Estimated by a model fitted to DFT

When Ge incorporated on the Al sublattice complexed with F in an interstitial position (Ge_Al–Fᵢ) in α-Al₂O₃ (R3̄c) is calculated with estimated HSE06 hybrid DFT, the binding energy (positive if they attract) (Ge_Al(-1) + F_i(-1) → Ge_Al–F_i(-2)) is 0.08 eV.

When As incorporated on the O sublattice complexed with Ta incorporated on the Hf sublattice (AsO–TaHf) in HfO₂ (hafnium oxide) (Pca2₁) is calculated with ML-predicted HSE06 hybrid DFT, the binding energy (positive if they attract) (As_O(-1) + Ta_Hf(+1) → As_O–Ta_Hf(0)) is 0.82 eV.

When Ca incorporated on the B sublattice complexed with W incorporated on the B sublattice (CaB–WB) in h-BN is calculated with ML-estimated HSE06 hybrid DFT (remark: shallow levels aren't counted), the transition level above valence band (-1/-2) is 5.44 eV.

When Be on Si's site next to Zr on Si's site in alpha-quartz SiO2 (P3221) is calculated with ML-predicted HSE06 hybrid DFT, the binding energy (positive if they attract) (Be_Si(-2) + Zr_Si(0) → Be_Si–Zr_Si(-2)) is 0.27 eV.

We ran estimated HSE06 hybrid DFT on diffusion of interstitial vanadium in α-quartz GeO₂ (P3₁21) (q=0) and found that its migration barrier is 0.67 eV.

We ran estimated HSE06 hybrid DFT on a pair made of a H interstitial and a K-for-Zn substitution in IGZO (P2/m, No. 10) (modeled as an ordered alloy) and found that its binding energy (positive if they attract) (between neutral defects) is 3.09 eV.

When H in an interstitial position complexed with Na in an interstitial position (Hᵢ–Naᵢ) in 2H-MoS₂ is calculated with surrogate HSE06 hybrid DFT (remark: shallow levels aren't counted), the transition level below conduction band (+2/0) is 0.95 eV.

When As on Zn's site next to B on Zn's site in wurtzite ZnO (P63mc) is calculated with ML-HSE06 hybrid DFT (remark: shallow levels aren't counted), the transition level above valence band (+4/+3) is 0.82 eV.

We ran surrogate HSE06 hybrid DFT on Mg incorporated on the Si sublattice complexed with F in an interstitial position (Mg_Si–Fᵢ) in 4H-SiC (P6₃mc) and found that its binding energy (positive if they attract) (Mg_Si(0) + F_i(+1) → Mg_Si–F_i(+1)) is 1.86 eV.

We ran estimated HSE06 hybrid DFT on Ti incorporated on the Mg sublattice complexed with vanadium in an interstitial position in MgO (magnesium oxide) and found that its binding energy (positive if they attract) (Ti_Mg(0) + vanadium_i(0) → Ti_Mg–vanadium_i(0)) is 0.92 eV.

We ran estimated HSE06 hybrid DFT on Ba on Zr's site next to interstitial Cu in monoclinic ZrO2 (P21/c) and found that its binding energy (positive if they attract) (Ba_Zr(-2) + Cu_i(-1) → Ba_Zr–Cu_i(-3)) is 0.17 eV.

When C incorporated on the La sublattice complexed with a native O interstitial (C_La–Oᵢ) in hexagonal La₂O₃ is calculated with ML-estimated HSE06 hybrid DFT, the binding energy (positive if they attract) (between neutral defects) is 2.8 eV.

When diffusion of interstitial Mn in orthorhombic Si₂N₂O (Cmc2₁) (q=+2) is calculated with surrogate HSE06 hybrid DFT, the migration barrier is 0.45 eV.

We ran estimated HSE06 hybrid DFT on B on Cu's site next to Br on O's site in Cu2O (Pn-3m) and found that its binding energy (positive if they attract) (B_Cu(0) + Br_O(-1) → B_Cu–Br_O(-1)) is 0.8 eV.

When Al incorporated on the Zr sublattice complexed with Fe incorporated on the Zr sublattice (AlZr–FeZr) in ordered Hf₀.₅Zr₀.₅O₂ (Pc) (alloy in an ordered configuration) is calculated with ML-HSE06 hybrid DFT, the binding energy (positive if they attract) (Al_Zr(0) + Fe_Zr(0) → Al_Zr–Fe_Zr(0)) is 0.52 eV.

When C incorporated on the O sublattice complexed with Cd incorporated on the Ga sublattice (CO–CdGa) in beta-Ga₂O₃ (C2/m) is calculated with ML-HSE06 hybrid DFT (remark: shallow levels aren't counted), the transition level above valence band (+1/0) is 2.88 eV.